We used a machine-learned model to estimate what the named method would give for every value below; these are not calculations or measurements. Some random noise has been added.

Q: What is the ML-HSE06 pair binding energy (neutral charge states, negative if unbound) for the first-neighbour pair formed by O on the Si sublattice and substitutional Ca on the Ge site in SiGe? A: 3.8 eV.
If ML-HSE06 is used for the Ni_i defect adjacent to P substituting for Si in Si (Fd-3m), the resulting binding energy (cost of moving the two defects far apart, all species neutral) is about 0.4 eV.
With ML-HSE06, the pair binding energy (energy of the isolated neutral defects minus that of the neutral pair) for Na at an interstitial site and one N atom in place of a host Si atom on neighbouring sites in SiGe (F-43m) is 1.2 eV.
What does ML-HSE06 give for the defect binding energy (pair and separate parts all uncharged, positive means bound) of one vanadium atom in place of a host Si atom directly beside the Pd_Si substitutional defect in SiGe (F-43m)? 1.4 eV.
At the ML-HSE06 level, the neutral-pair binding energy (positive when the pair is more stable than its separate neutral parts) for one F atom in an interstitial position and the Cd_Si substitutional defect in adjacent positions in the SiGe, ordered as zinc blende (the real alloy is random) lattice is 0.9 eV.
Using ML-HSE06, we find that the complex binding energy (sum of the two neutral formation energies minus that of the neutral pair) for an extra O atom between lattice sites in the first coordination shell of one Se atom in place of a host Ge atom in SiGe, ordered as zinc blende (the real alloy is random) is 1.1 eV.
Within ML-HSE06, the binding energy (neutral pair relative to its separate neutral parts, positive if bound) for the Ag_i defect and substitutional In on the Ge site side by side in SiGe (F-43m) comes to about 1.4 eV.
According to ML-HSE06, the binding energy (neutral pair relative to its separate neutral parts, positive if bound) for substitutional In on the Si site and the W-on-Ge substitution in adjacent positions in the SiGe, ordered as zinc blende (the real alloy is random) lattice equals about 0.4 eV.
For reference, the ML-HSE06 binding energy (energy released when two neutral defects form a neutral pair) for the first-neighbour pair formed by the Sn_Si substitutional defect and the Ru_Ge substitutional defect in SiGe is 0.4 eV.
Turning to Ba on the Si sublattice in the first coordination shell of Ba at a site normally held by Si in silicon, the ML-HSE06 binding energy (separated minus paired, all defects neutral) amounts to 2.7 eV.
The ML-HSE06 prediction for the pair binding energy (energy of the isolated neutral defects minus that of the neutral pair) of the nearest-neighbour configuration of La on the Si sublattice and Zr at a site normally held by Si in SiGe (F-43m) is 1.76 eV.
For the nearest-neighbour configuration of Ni on the Si sublattice and an interstitial Fe atom in SiGe, the pair stabilization energy (energy saved by combining two neutral defects into a neutral complex) at the ML-HSE06 level of theory is 1.8 eV.
In this work, the cumulative binding energy for a monovacancy with one S and one Sb substituted in its first shell in germanium (remark: all defects neutral) at the ML-HSE06 level is 3.9 eV.
Next is substitutional P on the Si site with the Y_Ge substitutional defect as its nearest neighbour in SiGe (F-43m), where ML-HSE06 puts the neutral-state binding energy at about 2.3 eV.
